Mg-terminated aluminium diboride-type MgB2 (0001)–Pt (111) interface | ML-r2SCAN+rVV10 | interface distance d_int 2.18 Å
Ba2CS5 (P-421m) | ML-r2SCAN+SOC | conduction-band spin splitting 0.1 meV
TiHf2Al9 (Im-3m) | ML-r2SCAN | Young's modulus 162 GPa
Rb2NaYCl6 (Cc) | ML-r2SCAN+SOC | conduction-band spin splitting 0.1 meV